PdW4Sc3 (I4/mcm), (110) slab by ML-r2SCAN -> surface energy γ 2.0 J/m^2
Ba8V2Cu (C2/m) by ML-r2SCAN -> predicted band gap 0.0 eV
Al4Ge3O12 (P2_12_12) by ML-r2SCAN -> formation enthalpy -2.6 eV/atom
NpPtClO3 (Cm) by ML-r2SCAN+rVV10 -> bulk modulus K 89 GPa
amorphous Zn63Ni37 oxide by ML-r2SCAN+rVV10 (remark: a learned potential made the glass) -> formation energy -1.5 eV/atom
CuBC4Se4 (P-43m), (110) surface by ML-r2SCAN -> ionisation energy 5.3 eV
Mn4Zn2Ni3Pt3Rh8 (R3m) by ML-r2SCAN -> predicted band gap 0.0 eV
NaSe (Fm-3m) by ML-PBEsol -> intrinsic resistivity at 300 K 31 μΩ-cm
Si(111) covered by CuTe by ML-r2SCAN with HSE06 band edges (remark: this method failed a lab check) -> n-type barrier height 0.5 eV
Sc3Fe3Bi (P63/m) by ML-r2SCAN -> formation enthalpy -0.2 eV/atom
Si0.65La0.35O1.238N0.391 glass by an ML model of a learned potential -> volumetric mass density 4.1 g/cm3
Ba2CdWO6 (Fm-3m), (110) slab by ML-r2SCAN+rVV10 -> ionisation energy 5.7 eV